1. NiGaRhO4 [P4122], (110) surface, from the bulk band edges: ML-r2SCAN+U valence band maximum below the vacuum level 5.30 eV
2. (102̄)-oriented GdSb₃O₉ surface [No. 11], from the bulk band edges: ML-r2SCAN valence band maximum below the vacuum level 7.66 eV
3. (001)-oriented Zn₂As₂S₆ surface [No. 12], from the bulk band edges: ML-HSE06 valence band maximum below the vacuum level 6.56 eV
4. Sc₇In₂₄AlS₄₈ (scandium indium aluminum sulfide) [No. 146], (011̄2) face, from the bulk band edges: ML-r2SCAN+rVV10 valence band maximum below the vacuum level 6.41 eV
5. KNa₂O(OH) [No. 107], (116) face, from the bulk band edges: ML-HSE06 valence band maximum below the vacuum level 3.51 eV
6. In₅AlS₉ (indium aluminum sulfide) [No. 185], (213̄0) face, from the bulk band edges: ML-r2SCAN+rVV10 valence band maximum below the vacuum level 6.62 eV
7. BaLu₂Hf₄S₁₂ (barium lutetium hafnium sulfide) [No. 12], (110) face, from the bulk band edges: ML-r2SCAN+rVV10 valence band maximum below the vacuum level 6.19 eV
8. HgTaO3 [I4122], (411) surface, from the bulk band edges: ML-r2SCAN valence band maximum below the vacuum level 7.01 eV
9. MgTe [P63/mmc], (10-10) surface, from the bulk band edges: ML-HSE06 valence band maximum below the vacuum level 5.96 eV
10. (100)-oriented Te₂MoO₇ surface [No. 31], from the bulk band edges: ML-HSE06 valence band maximum below the vacuum level 8.33 eV
11. (001)-oriented In₃AsSe₆ surface [No. 11], from the bulk band edges: ML-HSE06 valence band maximum below the vacuum level 5.82 eV
12. FrCoBr₃ (francium cobalt bromide) [No. 194], (101̄1) face, from the bulk band edges: ML-r2SCAN+U+rVV10 valence band maximum below the vacuum level 6.48 eV
13. BiTiTaO6 [P-31c], (0001) surface, from the bulk band edges: ML-r2SCAN valence band maximum below the vacuum level 4.95 eV
14. C14H16N2O8Pd [P-1], (010) surface, from the bulk band edges: ML-r2SCAN+rVV10 valence band maximum below the vacuum level 5.47 eV
15. Mg₄HgCd₄S₉ (magnesium mercury cadmium sulfide) [No. 156], (011̄2) face, from the bulk band edges: ML-r2SCAN valence band maximum below the vacuum level 6.01 eV
16. MgFeF5 [C2221], (101) surface, from the bulk band edges: ML-HSE06 valence band maximum below the vacuum level 11.04 eV
17. (011̄4)-oriented CsK₂La(AsO₄)₂ surface [No. 164], from the bulk band edges: ML-HSE06 valence band maximum below the vacuum level 7.10 eV
18. BaYNiO₄ (barium yttrium nickel oxide) [No. 2], (111̄) face, from the bulk band edges: ML-HSE06 valence band maximum below the vacuum level 5.01 eV
19. LaCuO₂ (lanthanum copper oxide) [No. 225], (211) face, from the bulk band edges: ML-HSE06 valence band maximum below the vacuum level 4.69 eV
20. (101)-oriented SiTeSe surface [No. 14], from the bulk band edges: ML-r2SCAN+rVV10 valence band maximum below the vacuum level 5.72 eV
21. K₂PtF₆ (potassium platinum fluoride) [No. 148], (101̄1) face, from the bulk band edges: ML-HSE06 valence band maximum below the vacuum level 7.92 eV
22. LiGaCl₄ (lithium gallium chloride) [No. 14], (010) face, from the bulk band edges: ML-r2SCAN valence band maximum below the vacuum level 8.40 eV
23. MgHgS₂ (magnesium mercury sulfide) [No. 115], (201) face, from the bulk band edges: ML-HSE06 valence band maximum below the vacuum level 6.65 eV
24. (001)-oriented SnN₄O₁₂ surface [No. 5], from the bulk band edges: ML-HSE06 valence band maximum below the vacuum level 9.68 eV
25. (001)-oriented NiGeO₃ surface [No. 15], from the bulk band edges: ML-HSE06 valence band maximum below the vacuum level 7.58 eV
26. (100)-oriented Y₃NS₃ surface [No. 62], from the bulk band edges: ML-r2SCAN valence band maximum below the vacuum level 5.19 eV
27. BaAgAlTe₃ (barium silver aluminum telluride) [No. 11], (100) face, from the bulk band edges: ML-HSE06 valence band maximum below the vacuum level 4.70 eV
28. Li₄UF₈ (lithium uranium fluoride) [No. 62], (101) face, from the bulk band edges: ML-r2SCAN+U valence band maximum below the vacuum level 5.63 eV
29. (100)-oriented Zr₄Zn₂WSO₁₆ surface [No. 2], from the bulk band edges: ML-r2SCAN valence band maximum below the vacuum level 7.29 eV
30. (001)-oriented TmIn₂O₄Br surface [No. 123], from the bulk band edges: ML-r2SCAN (remark: 4f levels left out) valence band maximum below the vacuum level 7.40 eV
31. (100)-oriented CaPbSeS₂ surface [No. 95], from the bulk band edges: ML-r2SCAN+rVV10 valence band maximum below the vacuum level 5.48 eV
32. (11̄0)-oriented Ba₂Cu₇(AsO₄)₆ surface [No. 2], from the bulk band edges: ML-r2SCAN valence band maximum below the vacuum level 6.39 eV